Q: What does ML-r²SCAN give for Rb$_{3}$TaS$_{4}$ (110) (space group I-43m, cubic)?
A: The ionization energy is 4.62 eV.